Values estimated by a neural network (not simulated directly):

- Na$_2$Al$_2$Se$_3$S (C2, monoclinic): ML-GW (G0W0@r2SCAN) estimated band gap 4.86 eV
- anti-Ruddlesden-Popper Ca$_4$P$_2$O (001)/cubic ZrOS (110): ML-r2SCAN+rVV10 with HSE06 band edges valence offset (film less substrate) 1.86 eV
- BaPb$_2$Se$_3$ (Immm, orthorhombic): ML-HSEsol static permittivity 82
- tetragonal CdSnAs$_2$ (101)/tetragonal AlInAs$_2$ (100) [zincblende (110)], coincidence cell 3: ML-r2SCAN+rVV10 with HSE06 band edges valence offset (film less substrate) 0.41 eV
- Co$_3$Al$_5$O$_{12}$ (Ia$\bar{3}$d, cubic), Mn$_{\mathrm{Co}}$ defect, growth conditions most conducive to defect formation: ML-r2SCAN with HSE06 band edges (remark: further charges may be stable) formation energy with Fermi level in mid gap 0.26 eV
- amorphous Nb0.9In0.1O2.4 on monolayer MoS2: ML-r2SCAN with hybrid band edges (remark: a learned potential made the glass; this method failed a lab check) electron barrier 0.43 eV
- Zr$_2$Mn$_2$C$_3$ (C2/m, monoclinic): ML-r²SCAN estimated band gap 0.00 eV
- SrZnBiH (P3m1, trigonal): ML-r²SCAN estimated band gap 0.81 eV
- Ba3Zn4Sn4 (Immm): ML-r²SCAN bulk modulus 43.7 GPa
- Ti$_3$Ni$_4$Rh$_8$S$_{12}$ (I$\bar{4}$2m, tetragonal): ML-r²SCAN shear modulus 50 GPa
- AgTiNbO$_5$ (C2/m, monoclinic): ML-r²SCAN bulk modulus 112 GPa
- Mg$_3$Au$_6$Ca(10$\bar{1}$) (P2$_1$/m, monoclinic): ML-r²SCAN work function 3.88 eV